Estimated by a model fitted to DFT

crystal; space group; system; method; activation energy for migration [eV]
SiC; P63mc; migration of interstitial Mg, 4H, charge +2; estimated r2SCAN; 2.36